Estimates, from a fitted model

# ML-estimated α_L [10⁻⁶/K]
NaEuBr4, 25
DyH$_{6}$O$_{6}$Rb$_{3}$ [R-3c], 23
Ti$_{3}$Si$_{0.26}$Ge$_{0.74}$C$_{2}$, 9
AsIn$_{3}$S$_{3}$, 10
AuGe$_{4}$, 16
Li$_{2}$O$_{23}$Ta$_{2}$V$_{3}$, 20
MnPbPt, 13
Ti$_{0.8}$Hf$_{0.2}$C, 8
LaCr$_{0.9}$Mg$_{0.1}$O$_{3}$, 9
Na$_{5}$S$_{19}$Si$_{3}$Ta$_{3}$Tm$_{2}$, 16
NiRh2O4 [Fd-3m], 7.2
Ni0.3Co0.7Fe2O4, 10
yttrium dibromide, 24
strontium orthogermanate, 11